# Output of a DFT surrogate (not simulated directly)

We ran ML-r2SCAN with HSE06 band edges on a missing phosphorus atom in RhP2 [P21/c, #14] (remark: further charges may be stable) and found that its (0/1-) level relative to the valence band maximum is 0.50 eV.
We ran ML-r2SCAN with HSE06 band edges on oxygen at the phosphorus position in CdSiAsP [Cc, #9] (remark: further charges may be stable) and found that its (0/1-) level relative to the valence band maximum is 1.08 eV.
We ran ML-HSE06 on Li on La's site in LaSc3Zn4As4O4 [P-1] (remark: further charges may be stable) and found that its (0/1-) level relative to the valence band maximum is 0.00 eV.
We ran ML-DD-RSH-CAM on interstitial O in Cs4RuO5 [C2] (remark: further charges may be stable) and found that its (0/1-) level relative to the valence band maximum is 2.78 eV.
When oxygen at the antimony position in CoTiSb [F-43m, #216] is calculated with ML-r2SCAN with HSE06 band edges (remark: further charges may be stable), the (0/1-) level relative to the valence band maximum is 0.77 eV.
When nitrogen at the sulfur position in TiAg2BaSeS3 [C2/c, #15] is calculated with ML-HSE06 (remark: further charges may be stable), the (0/1-) level relative to the valence band maximum is 0.08 eV.
When hydrogen at an interstitial site in Cd4Te3Se [R3m, #160] is calculated with ML-HSE06 (remark: further charges may be stable), the (0/1-) level relative to the valence band maximum is 1.19 eV.
We ran ML-HSE06 on oxygen at the phosphorus position in IrPTe [Pbca, #61] (remark: further charges may be stable) and found that its (0/1-) level relative to the valence band maximum is 1.23 eV.